# A fitted model's guesses for real and hypothetical materials (not calculations)

Compound & Space group & Case & Method & ΔE$_{f}$ [eV] \\
\hline
SrSiO$_{3}$ & P2$_{1}$2$_{1}$2$_{1}$ & neutral vacant silicon site, Si-rich conditions & ML-DFT (r2SCAN) & 12.20 \\
actinium cobalt carbide AcCoC & P4$_{2}$/mmc & neutral vacant carbon site, C-rich conditions & ML-DFT (r2SCAN) & 1.94 \\